Surrogate-model predictions

ML-HSE06 gives the Cd<sub>Si</sub>–O<sub>i</sub> pair in beta-Si<sub>3</sub>N<sub>4</sub> [P6<sub>3</sub>/m] a complex binding energy (energy released on pairing) for neutral defects of 0.94 eV.

estimated HSE06 gives the Si<sub>O</sub>–Ti<sub>Sn</sub> pair in romarchite (SnO) a complex binding energy (energy released on pairing) for neutral defects of 0.22 eV.

ML-HSE06 predicts that the Y<sub>Si</sub>–Va<sub>N</sub> pair in sinoite (Si<sub>2</sub>N<sub>2</sub>O) has a complex binding energy (energy released on pairing) for Y<sub>Si</sub>[1−] + Va<sub>N</sub>[0] -> (Y<sub>Si</sub>-Va<sub>N</sub>)[1−] of 1.82 eV.

estimated HSE06 gives the Va<sub>Si</sub>–N<sub>i</sub> pair in low quartz (SiO<sub>2</sub>) a complex binding energy (energy released on pairing) for Va<sub>Si</sub>[2−] + N<sub>i</sub>[1−] -> (Va<sub>Si</sub>-N<sub>i</sub>)[3−] of 2.37 eV.

estimated HSE06 predicts that the Si<sub>Sn</sub>–Be<sub>i</sub> pair in rutile SnO<sub>2</sub> [P4<sub>2</sub>/mnm] has a complex binding energy (energy released on pairing) for neutral defects of 0.7 eV.

ML-estimated HSE06 gives zinc at the aluminum position neighboring an interstitial vanadium atom in theta-Al<sub>2</sub>O<sub>3</sub> a complex binding energy (energy released on pairing) for Zn<sub>Al</sub>[1−] + vanadium<sub>i</sub>[1+] -> (Zn<sub>Al</sub>-vanadium<sub>i</sub>)[0] of 0.97 eV.

ML-predicted HSE06 predicts that the Va<sub>Te</sub>–Va<sub>Zn</sub> pair in cubic ZnTe has a complex binding energy (energy released on pairing) for Va<sub>Te</sub>[2+] + Va<sub>Zn</sub>[2−] -> (Va<sub>Te</sub>-Va<sub>Zn</sub>)[0] of 1.7 eV.

ML-estimated HSE06 predicts that the N<sub>Se</sub>–Sr<sub>W</sub> pair in 2H-WSe<sub>2</sub> [P6<sub>3</sub>/mmc] has a complex binding energy (energy released on pairing) for N<sub>Se</sub>[1−] + Sr<sub>W</sub>[1−] -> (N<sub>Se</sub>-Sr<sub>W</sub>)[2−] of 0.41 eV.

estimated HSE06 gives the Cu<sub>i</sub>–Ni<sub>i</sub> pair in baddeleyite-type HfO<sub>2</sub> a complex binding energy (energy released on pairing) for n-type limit, E<sub>F</sub> = E<sub>c</sub> of 0.42 eV.

ML-HSE06 gives Na on Ge's site next to Zr on Ge's site in α-quartz GeO2 [P3121] a complex binding energy (energy released on pairing) for n-type limit, E<sub>F</sub> = E<sub>c</sub> of 0.23 eV.

ML-HSE06 predicts that the Y<sub>Si</sub>–Co<sub>i</sub> pair in zincblende SiGe [F-43m] (an ordered alloy) has a complex binding energy (energy released on pairing) for Y<sub>Si</sub>[1−] + Co<sub>i</sub>[1+] -> (Y<sub>Si</sub>-Co<sub>i</sub>)[0] of 0.63 eV.

estimated HSE06 gives N on O's site next to Na on Ce's site in ceria (CeO2) [Fm-3m] a complex binding energy (energy released on pairing) for N<sub>O</sub>[2+] + Na<sub>Ce</sub>[3−] -> (N<sub>O</sub>-Na<sub>Ce</sub>)[1−] of 1.53 eV.

estimated HSE06 gives Ga on Si's site next to interstitial N in diamond cubic Si [Fd-3m] a complex binding energy (energy released on pairing) for n-type limit, E<sub>F</sub> = E<sub>c</sub> of 0 eV.

estimated HSE06 predicts that the Li<sub>La</sub>–Ta<sub>La</sub> pair in A-type La<sub>2</sub>O<sub>3</sub> has a complex binding energy (energy released on pairing) for Li<sub>La</sub>[2−] + Ta<sub>La</sub>[2+] -> (Li<sub>La</sub>-Ta<sub>La</sub>)[0] of 0.85 eV.

ML-predicted HSE06 gives the Au<sub>Si</sub>–S<sub>C</sub> pair in 3C-SiC [F-43m] a complex binding energy (energy released on pairing) for Au<sub>Si</sub>[1−] + S<sub>C</sub>[2+] -> (Au<sub>Si</sub>-S<sub>C</sub>)[1+] of 1.79 eV.

estimated HSE06 gives the In<sub>Ga</sub>–C<sub>i</sub> pair in zincblende GaAs [F-43m] a complex binding energy (energy released on pairing) for neutral defects of 0.17 eV.